{"formula": "La2Pd4ZnSi3", "sg": "P-4m2", "xc": "ML-r²SCAN", "reflectance (450 nm) [%]": 43.3}
{"formula": "IrCu2Zn", "sg": "P4/mmm", "xc": "ML-r²SCAN", "reflectance (450 nm) [%]": 54.5}
{"formula": "Al4Au3Ca3Zn2", "sg": "R-3m", "xc": "ML-r²SCAN", "reflectance (450 nm) [%]": 54.2}
{"formula": "BaCaLi4In2", "sg": "R-3m", "xc": "ML-r²SCAN", "reflectance (450 nm) [%]": 40.9}